At the ML-HSE level, amorphous As10Ga6Ge12Se72 (remark: a learned potential made the glass) shows an estimated E_gap (excl. tail states) of 2.21 eV.
According to ML-HSE, amorphous Al2O3-MgO (33.3 mol% Al2O3, balance MgO) (remark: a learned potential made the glass) has an estimated E_gap (incl. tail states) of 4.71 eV.
At the ML-r2SCAN+D3 level, amorphous As8Cu34S58 (remark: a learned potential made the glass) shows an estimated E_gap (excl. tail states) of 1.61 eV.
According to ML-HSE, amorphous Si46Sr31Sc16Ti7 oxynitride with 14% N (remark: a learned potential made the glass) has an estimated E_gap (incl. tail states) of 4.13 eV.
According to ML-HSE, amorphous Ga3Ge26Te71 (remark: a learned potential made the glass) has an estimated E_gap (excl. tail states) of 1.24 eV.
At the ML-r2SCAN+D3 level, amorphous Sb14Te8Si7Se71 (remark: a learned potential made the glass) shows an estimated E_gap (excl. tail states) of 1.29 eV.
At the ML-HSE level, amorphous Al2O3-Sc2O3-Ta2O5 (38 mol% Sc2O3 and 19 mol% Ta2O5, balance Al2O3) (remark: a learned potential made the glass) shows an estimated E_gap (incl. tail states) of 5.12 eV.
At the ML-HSE level, amorphous Ga0.96Mg0.04O1.48 (remark: a learned potential made the glass) shows an estimated E_gap (incl. tail states) of 4.07 eV.
According to ML-r²SCAN, amorphous Al0.88Sc0.12OxNy (N/(N+O) = 0.23) (remark: a learned potential made the glass) has an estimated E_gap (incl. tail states) of 3.22 eV.
At the ML-HSE level, amorphous Si59Ta41 oxynitride with 12% N (remark: a learned potential made the glass) shows an estimated E_gap (incl. tail states) of 3.92 eV.
At the ML-HSE level, amorphous Sb72Y28 oxynitride with 37% N (remark: a learned potential made the glass) shows an estimated E_gap (incl. tail states) of 2.79 eV.
At the ML-HSE level, amorphous Si51Al31Y18 oxynitride with 20% N (remark: a learned potential made the glass) shows an estimated E_gap (incl. tail states) of 4.68 eV.